formula	symmetry	functional	remark	top zone-centre optical mode [1/cm]
Ca<sub>2</sub>PdC<sub>4</sub>	#12	ML-HSE06	without LO-TO splitting	1898
Gd<sub>11</sub>Nb<sub>3</sub>O<sub>24</sub>	#1	ML-r2SCAN	without LO-TO splitting	790